Surrogate-model predictions for real and hypothetical materials.

Calculations on K2SiSbAs (P21/c) with ML-r²SCAN+rVV10 yield a mean electron effective mass of 0.8 m_e. With ML-r²SCAN+rVV10, we obtain for monoclinic Cu(O$_{2}$)F$_{2}$ (C2/m) a mean electron effective mass of 12 m_e. With ML-DFT-r2SCAN, we obtain for NaGaF4 (P4/mmm) a mean electron effective mass of 0.6 m_e. Calculations on Sb3AsTe6 (P21/m) with ML-r²SCAN+rVV10 yield a mean electron effective mass of 0.25 m_e. Calculations on triclinic ScGa$_{3}$Bi$_{2}$S$_{9}$ (P1) with ML-r²SCAN+rVV10 yield a mean electron effective mass of 0.9 m_e. With ML-r²SCAN+rVV10, we obtain for monoclinic CsRbBr$_{8}$F$_{2}$ (P2$_{1}$) a mean electron effective mass of 2.2 m_e. Calculations on Cs2Rb4Hg3Se6 (C2/m) with ML-r²SCAN+rVV10 yield a mean electron effective mass of 0.4 m_e. Calculations on monoclinic KLiTiSe$_{3}$ (C2/c) with ML-r²SCAN+rVV10 yield a mean electron effective mass of 1.3 m_e. With ML-r²SCAN+rVV10, we obtain for tetragonal Sc$_{7}$FePbI$_{2}$O$_{12}$ (P4/nmm) a mean electron effective mass of 8 m_e. Calculations on Rb2Y2NpS6 (C2/m) with ML-r²SCAN+rVV10 yield a mean electron effective mass of 7 m_e. Calculations on cubic MgZn$_{3}$S$_{4}$ (P$\bar{4}$3m) with ML-r²SCAN+rVV10 yield a mean electron effective mass of 0.22 m_e. Calculations on tetragonal La$_{8}$O$_{8}$Te$_{3}$S (P4/mmm) with ML-DFT-r2SCAN yield a mean electron effective mass of 1.0 m_e.